crystal; space group; theory; remark; maximum zone-center phonon frequency (no LO-TO splitting) [cm⁻¹]
KLiBaF4; #63; ML-r2SCAN+rVV10; without LO-TO splitting; 498
BeZnSe2; #122; ML-r2SCAN+rVV10; without LO-TO splitting; 516
Mn3B7O14; #9; ML-r2SCAN+U; without LO-TO splitting; 1315
SiAl8C7; #166; ML-r2SCAN; without LO-TO splitting; 873
Rb2AsF5; #63; ML-r2SCAN; without LO-TO splitting; 590
Mg6Tl2Hg3S12; #36; ML-r2SCAN+rVV10; without LO-TO splitting; 379
Ca3NpMnAl2O10; #74; ML-r2SCAN+U; without LO-TO splitting; 806
ZnSc2SnO6; #73; ML-r2SCANh; without LO-TO splitting; 695
Tl3UF7; Cm; ML-r2SCAN+U; without LO-TO splitting; 456
Ba6TiN5; P63/mcm; ML-r2SCAN; without LO-TO splitting; 718
BaVSi2O7; #74; ML-r2SCAN+U; without LO-TO splitting; 1111
YTi7MnSi8O30; I-4; ML-r2SCAN+U; without LO-TO splitting; 1057
Pb2(SiO3)F2; #60; ML-r2SCAN; without LO-TO splitting; 976
Sn3O4F4; Cm; ML-r2SCAN+rVV10; without LO-TO splitting; 780
NbZnCrAg2F13; #11; ML-r2SCAN+U; without LO-TO splitting; 669
Rb3AgO; #194; ML-r2SCAN; without LO-TO splitting; 351
AgInSe2; I-42d; ML-r2SCAN; without LO-TO splitting; 208
AlAgTeSe; Cc; ML-r2SCAN; without LO-TO splitting; 351
Ba2CaSb2; #14; ML-r2SCAN+rVV10; without LO-TO splitting; 204
Sr6Al8Ir6Pt5Rh9; P-3; ML-r2SCAN; without LO-TO splitting; 361
ClF3; #62; ML-r2SCAN+rVV10; without LO-TO splitting; 713
AuRuF6; R-3; ML-r2SCAN; without LO-TO splitting; 576
La3Ge2O7Cl3; #4; ML-r2SCAN; without LO-TO splitting; 824
BiPO4; #11; ML-r2SCAN; without LO-TO splitting; 1088
HgZn4S4Se; Imm2; ML-r2SCAN+rVV10; without LO-TO splitting; 330
LuTh3C4; Cm; ML-r2SCAN; without LO-TO splitting; 685
Sr3Zr2In2P6O25; #2; ML-r2SCAN; without LO-TO splitting; 1177
GaIn2Sb3; #9; ML-r2SCAN+rVV10; without LO-TO splitting; 208
CaCdFeTaO6; #146; ML-r2SCAN+U; without LO-TO splitting; 807
Mg2Ga12HgSb12S3; #187; ML-r2SCAN+rVV10; without LO-TO splitting; 353
Y4MnAl; F-43m; ML-r2SCAN; without LO-TO splitting; 233
Sr2CaMoO6; #12; ML-r2SCAN; without LO-TO splitting; 801